Estimates, from a fitted model

# ML-estimated thermal conductivity [W/(m K)]
Cd0.5Zn0.5Br2 0.99
Hf7Hg2O16 1.81
Li2YbLuF8 2.86
Cd0.2Sr0.8F2 2.22
Y2CrP9H2O28 3.06
Ce0.92Y0.08B6.2 41.4
In3AgAs2S2 1.73
BaAl2GeSe6 [R3] 0.69
BiIrO3 5.00
Nd2Al2ZnO7 3.11
AgSmTi2O6 1.43
Rb2AgBiBr6 0.366
Ag3AlTe3 0.341
Sb1.43As1.57S2 1.14
Li2ZrSO6 3.14
ErAgS2 1.10
Hg0.47Cd0.53Te 1.21
Ge3Rh 10.1
CrP5Ni10 6.1
Se4S11Au2 1.83
RbAgSe 0.88
LaCoSeO 2.55
Cs6PNO4 [I-42d] 0.61
Sr3Re2O7 4.35